# ML estimates for real and hypothetical materials

Ti₃C₂ (#164) by ML-r²SCAN -> shear modulus 69 GPa